About these data: all values are estimated by a machine-learned model of the named method and are neither calculated nor measured. Some random noise has been added.

Turning to Nb(110) deposited over 3.4e14 H atoms per square centimetre on ZrO2(210) (polar orthorhombic hafnia structure) (remark: not checked against measurements), the ML-r2SCAN relaxed separation work amounts to about 1.3 J/m2.
According to ML-r2SCAN, the work of separation (relaxed, with the impurity staying on whichever surface gives the lower energy) for Os(0001)/B-ended TiB2(0001) (aluminium diboride structure) with 5.4 atoms/nm² of N between film and substrate (remark: not checked against measurements) equals 2.1 J/m2.
Entry for the Ir(111)/tetragonal zirconia-type HfO2(101) interface with a sheet density of 8.9e14 F atoms per cm² (remark: not checked against measurements): ML-r2SCAN separation energy per unit area (after relaxation, impurity kept on the side that minimizes the energy) = 1.9 J/m2.
Q: What is the ML-r2SCAN+rVV10 work of adhesion (energy per area to part the interface into relaxed surfaces, leaving the impurity where the energy is lower) for Fe(110)/ZnF2(110) (rutile structure) with Cl at an areal density of 4.8 nm^-2 between film and substrate (remark: this method failed a lab check: a work of adhesion's change between two substrates)? A: about 0.5 J/m2.
With ML-r2SCAN+rVV10, the relaxed work of adhesion for Li(110) on Nb-ended aluminium diboride-type NbB2(0001) with 1/2 ML of Cl between them (remark: this method has passed no lab check, and failed one on pairs that react) is about 1.2 J/m2.
